- chalcopyrite GaSb0.5As0.5, Cl_i: an ML model of the study of a defect (r2SCAN, against HSE06's band edges) (remark: further charges may be stable) defect's formation energy in mid-gap, under the growth that favours it 2.9 eV
- amorphous Zn46Si32Ni22 oxide: ML-r2SCAN+rVV10 (remark: a learned potential made the glass) density 4.2 g/cm³
- amorphous C88H9Si3 at 2.531 g/cm³: ML-r2SCAN+rVV10 (remark: a learned potential made the glass) formation energy 0.5 eV/atom
- ScVO4(101) [I41/amd] contacted by LaSb(100) [Fm-3m]: ML-r2SCAN+rVV10 with HSE06 band edges (remark: this method failed a lab check) electron barrier 0.3 eV
- SnBr2I2 (C2/c): ML-r2SCAN+U+rVV10 electron effective mass 0.8 electron masses
- Sr3ScCrO6 (R-3c), Cr_Sc + Sc_Cr antisite pair, charge: 0: ML-r2SCAN+U energy to exchange two nearby atoms 1.6 eV
- non-crystalline Ta0.6Mg0.25Si0.15O2.05: ML-r2SCAN+rVV10 (remark: a learned potential made the glass) Young's modulus 95 GPa
- junction between In0.875Al0.125P0.9375Sb0.0625 and HgxZn1−xTe (x = 0.0625), (110) orientation, at the in-plane lattice constant of InP: ML-HSE06 with spin–orbit coupling (remark: this method failed a lab check) hole barrier from the first layer into the second -0.5 eV
- crystalline Mo3Mg gate electrode on amorphous Al2O3: ML-r²SCAN (remark: a learned potential made the glass; this method failed a lab check) effective work function 4.0 eV
- I4/m Ba2CaWO6(112) on F-43m SiGe(110): ML-r2SCAN+rVV10 with HSE06 band edges valence offset (film less substrate) -3.9 eV
- RbPaOBr4 (C2/m), O vacancy hopping, ion charge: -2, path: the easiest: ML-r2SCAN+rVV10 on a learned potential's paths migration barrier 0.9 eV
- Y2U4MoIr2Ru (Pmmm): ML-r²SCAN plasma frequency 2.3 eV
- KSmP2S6 (P21): ML-r²SCAN bulk modulus 22 GPa
- Sr2Cr3GaO8 (Pm), neutral v_O, oxygen-rich environment: ML-r²SCAN formation energy 4.6 eV
- Sr2Mg(BO3)2 (C2/m), (20-1) facet, from the bulk band edges: ML-HSE06 ionization energy 7.3 eV
- AgInSiS4 (I-4), In_Si: ML-r2SCAN with HSE06 band edges (remark: further charges may be stable) transition level above valence band (0/-1) 0.7 eV